Approximate values from a learned model for possibly hypothetical materials (not first-principles results):

Q: What does ML-DFT-r2SCAN give for Al2In3Sn2Au9 in Pm-3, No. 200?
A: The CIELAB lightness L* is 88.8.

Task: estimate the ML-DFT-r2SCAN result for Mg7Al12InPt4 in Cmm2.
Answer: CIELAB lightness L* 83.9

Q: What does ML-DFT-r2SCAN give for Bi2IrGe2 in C2/m, No. 12?
A: The CIELAB lightness L* is 78.6.

Task: estimate the ML-DFT-r2SCAN result for Mg2Si4Ge in I4/mmm, No. 139.
Answer: CIELAB lightness L* 76.9

Q: What does ML-DFT-r2SCAN give for VMoB in P4/m, No. 83?
A: The CIELAB lightness L* is 79.4.

Task: estimate the ML-DFT-r2SCAN result for Ti2ZnN in P63/mmc, No. 194.
Answer: CIELAB lightness L* 76.6

Task: estimate the ML-r²SCAN+rVV10 result for CaLa2Hf2Ga2HN in P4/mmm.
Answer: CIELAB lightness L* 78.8

Task: estimate the ML-DFT-r2SCAN result for CaSi6NiSn4Ir4 in P21/m, No. 11.
Answer: CIELAB lightness L* 73.6

Q: What does ML-r²SCAN+rVV10 give for SbLaBi6 in P4/mmm, No. 123?
A: The CIELAB lightness L* is 89.1.

Task: estimate the ML-DFT-r2SCAN result for La2MnCo3 in Cmcm, No. 63.
Answer: CIELAB lightness L* 80.5

Task: estimate the ML-DFT-r2SCAN result for Ba7SrLa7Mg in Pm, No. 6.
Answer: CIELAB lightness L* 82.4

Q: What does ML-DFT-r2SCAN give for Sr2ZnGeSi2 in P63/mmc, No. 194?
A: The CIELAB lightness L* is 69.7.

Q: What does ML-DFT-r2SCAN give for Mg3In2Sn3 in Immm, No. 71?
A: The CIELAB lightness L* is 93.0.

Q: What does ML-DFT-r2SCAN give for Sc4Ni2B3P2 in Cmme, No. 67?
A: The CIELAB lightness L* is 73.0.

Task: estimate the ML-DFT-r2SCAN result for YLu2Cr6Fe6C2 in Cm, No. 8.
Answer: CIELAB lightness L* 78.2

Task: estimate the ML-DFT-r2SCAN result for Mg8Pt2Ir in C2/m, No. 12.
Answer: CIELAB lightness L* 83.0